Neural-network predictions for possibly hypothetical materials (not calculations):

Q: What does ML-r²SCAN with spin–orbit coupling give for C₁₉H₁₆ClNS (P1̄, #2)?
A: The valence spin splitting coefficient α is 0.000 eV Å.

Task: estimate the ML-r²SCAN with spin–orbit coupling result for lead metaborate (PbB₂O₄) (P2₁/c, #14).
Answer: valence spin splitting coefficient α 0.000 eV Å

Task: estimate the ML-r²SCAN with spin–orbit coupling result for BaZrSb₂O₆ (P3̄m1, #164).
Answer: valence spin splitting coefficient α 0.000 eV Å

Q: What does ML-r²SCAN with spin–orbit coupling give for Na₂Ta₂Sn₄SCl₁₈ (C2/c, #15)?
A: The valence spin splitting coefficient α is 0.000 eV Å.